Estimates, from a fitted model

# ML-estimated microhardness [GPa]; ML-estimated volume per atom [Å³]; ML-estimated enthalpy of formation [eV/atom]; ML-estimated volume modulus [gigapascals]; ML-estimated thermal conductivity κ [W m⁻¹ K⁻¹]
HoMnS3, 3.46 19.83 -1.63 77 1.46
Nb2PbN, 3.57 15.79 -0.60 164 16.1
CaZrTeS5, 2.05 23.7 -1.32 34.7 1.54
CrOsNi, 4.40 12.34 0.01 267 38.2
Nd7Mg2Be26Co3, 7.8 13.76 -0.12 84 14.9
EuBa2Sb2 (P-3m1), 1.73 40.9 -1.28 29.9 1.39
AlW4C3, 9.3 11.58 -0.13 303 20.3
Zr1.47Ti0.53O4, 9.4 11.25 -3.62 166 3.24